Machine-learning estimates, not calculations

Q: What does estimated HSE06 give for the 1NN complex of one Fe atom in place of a host Ga atom with a single Ti atom replacing Ga in hexagonal GaN?
A: The binding energy (positive if they attract) (between neutral defects) is 0.82 eV.

Q: What does ML-HSE06 give for a complex of one Se atom in place of a host N atom and Mg on the Al sublattice at nearest-neighbour separation in wurtzite AlN?
A: The energy released by the reaction Mg_Al(0) + Se_N(+1) + h⁺ → Mg_Al–Se_N(+2) is 1.42 eV.